Estimated by a model fitted to DFT

## SiC in P63mc, Lu migration by the interstitial mechanism, 4H, charge +3
surrogate r²SCAN results
migration barrier: 2.34 eV

## bixbyite In2O3 in Ia-3, Cl on O's site next to Zn on In's site
ML-predicted HSE results
remark: shallow levels aren't counted
transition level above valence band (+1/0): 0.39 eV

## rutile germanium dioxide, diffusion of interstitial vanadium, +5 charge state
ML-estimated r²SCAN results
migration barrier: 0.83 eV

## zircon (ZrSiO$_4$), niobium-nitrogen pair (Nb$_\text{Si}$–N$_\text{i}$)
ML-predicted HSE results
binding energy (positive if they attract) (Nb_Si(+1) + N_i(-1) → Nb_Si–N_i(0)): 1.31 eV

## zinc-blende ZnS in F-43m, I on S's site next to Ta on Zn's site
ML-predicted HSE results
remark: shallow levels aren't counted
transition level above valence band (+2/+1): 2.2 eV

## zircon-type hafnium silicate, indium-scandium pair (In$_\text{Hf}$–Sc$_\text{Hf}$)
estimated HSE results
binding energy (positive if they attract) (In_Hf(-1) + Sc_Hf(-1) → In_Hf–Sc_Hf(-2)): -0.35 eV

## rhombohedral yttrium oxyfluoride, diffusion of interstitial tungsten, +1 charge state
ML-estimated r²SCAN results
migration barrier: 1.65 eV

## sapphire (alumina), lanthanum-strontium pair (La$_\text{Al}$–Sr$_\text{Al}$)
ML-estimated HSE results
binding energy (positive if they attract) (La_Al(0) + Sr_Al(+1) → La_Al–Sr_Al(+1)): 0.77 eV

## zinc-blende ZnSe, diffusion of interstitial molybdenum, +4 charge state
estimated HSE results
migration barrier: 1.46 eV

## ordered Hf$_{0.5}$Zr$_{0.5}$O$_2$ in Pc, sodium-scandium pair (Na$_\text{Zr}$–Sc$_\text{Hf}$), an ordered alloy
ML-estimated HSE results
remark: shallow levels aren't counted
transition level above valence band (0/-1): 1.04 eV

## polar orthorhombic hafnium oxide in Pca2$_1$, molybdenum-copper pair (Mo$_\text{Hf}$–Cu$_\text{i}$)
ML-HSE results
remark: shallow levels aren't counted
transition level above valence band (-1/-2): 4.88 eV

## cubic Sc2O3 in Ia-3, Nb on Sc's site next to a vacancy of Sc
surrogate HSE results
binding energy (positive if they attract) (Nb_Sc(0) + v_Sc(-3) → Nb_Sc–v_Sc(-3)): 0.27 eV

## InGaZnO4 in P2/m, B on Zn's site next to Ba on Ga's site, an ordered alloy
ML-HSE results
binding energy (positive if they attract) (B_Zn(+1) + Ba_Ga(-1) → B_Zn–Ba_Ga(0)): 0.95 eV

## CuAu-type In$_{0.5}$Ga$_{0.5}$As, rhenium-silicon pair (Re$_\text{In}$–Si$_\text{In}$), an ordered alloy
estimated HSE results
binding energy (positive if they attract) (Re_In(+1) + Si_In(+1) → Re_In–Si_In(+2)): -0.25 eV

## β-silicon nitride, boron-strontium pair (B$_\text{Si}$–Sr$_\text{Si}$)
ML-predicted HSE results
binding energy (positive if they attract) (B_Si(-1) + Sr_Si(-2) → B_Si–Sr_Si(-3)): -0.58 eV

## wurtzite gallium nitride in P6$_3$mc, yttrium-nitrogen pair (Y$_\text{Ga}$–N$_\text{i}$)
estimated HSE results
binding energy (positive if they attract) (between neutral defects): 0.32 eV

## monoclinic gallium oxide, arsenic-sulfur pair (As$_\text{O}$–S$_\text{O}$)
ML-HSE results
remark: shallow levels aren't counted
transition level above valence band (+5/+3): 1.05 eV

## zinc-blende GaSb in F-43m, Ge on Ga's site next to Si on Ga's site
estimated HSE results
binding energy (positive if they attract) (Ge_Ga(+1) + Si_Ga(+1) → Ge_Ga–Si_Ga(+2)): -0.22 eV

## wurtzite ZnO in P63mc, As on O's site next to La on Zn's site
estimated HSE results
binding energy (positive if they attract) (As_O(+1) + La_Zn(+1) → As_O–La_Zn(+2)): -0.2 eV

## α-quartz silica in P3$_2$21, copper-carbon pair (Cu$_\text{Si}$–C$_\text{i}$)
surrogate HSE results
binding energy (positive if they attract) (between neutral defects): 6.19 eV

## h-boron nitride, rhenium-antimony pair (Re$_\text{B}$–Sb$_\text{B}$)
ML-estimated HSE results
binding energy (positive if they attract) (Re_B(-1) + Sb_B(0) → Re_B–Sb_B(-1)): 1.33 eV

## diamond-cubic Ge in Fd-3m, Pd on Ge's site next to interstitial F
surrogate HSE results
binding energy (positive if they attract) (Pd_Ge(+1) + F_i(-1) → Pd_Ge–F_i(0)): 0.65 eV

## rock-salt magnesium oxide, V$_\text{Mg}$-mediated Nb$_\text{Mg}$ diffusion, +1 charge state
ML-r²SCAN results
migration barrier: 3.55 eV

## zinc-blende aluminum arsenide, diffusion of interstitial cobalt, +1 charge state
ML-predicted r²SCAN results
migration barrier: 0.61 eV

## wurtzite aluminum nitride, cadmium-zirconium pair (Cd$_\text{Al}$–Zr$_\text{Al}$)
estimated HSE results
remark: shallow levels aren't counted
transition level above valence band (+1/0): 0.44 eV

## m-zirconia, iron incorporated on the zirconium sublattice adjacent to vanadium at an interstitial site
ML-estimated HSE results
binding energy (positive if they attract) (Fe_Zr(-2) + vanadium_i(0) → Fe_Zr–vanadium_i(-2)): 0.83 eV

## zinc-blende cadmium telluride, gallium-germanium pair (Ga$_\text{Cd}$–Ge$_\text{Cd}$)
surrogate HSE results
binding energy (positive if they attract) (Fermi level at mid-gap): -0.07 eV

## 2H-tungsten diselenide in P6$_3$/mmc, magnesium-chlorine pair (Mg$_\text{W}$–Cl$_\text{i}$)
ML-HSE results
remark: shallow levels aren't counted
transition level above valence band (+1/0): 0.16 eV

## rutile titanium dioxide, indium-lanthanum pair (In$_\text{Ti}$–La$_\text{Ti}$)
surrogate HSE results
remark: shallow levels aren't counted
transition level above valence band (0/-2): 0.63 eV

## zinc-blende boron arsenide, phosphorus-chlorine pair (P$_\text{B}$–Cl$_\text{i}$)
ML-HSE results
remark: shallow levels aren't counted
transition level above valence band (0/-1): 1.56 eV

## zinc-blende GaP in F-43m, Sn on Ga's site next to interstitial N
ML-predicted HSE results
binding energy (positive if they attract) (Fermi level at the conduction band's bottom): 0.6 eV

## 2H-tungsten disulfide in P6$_3$/mmc, indium-zinc pair (In$_\text{W}$–Zn$_\text{W}$)
ML-estimated HSE results
binding energy (positive if they attract) (Fermi level at mid-gap): -0.3 eV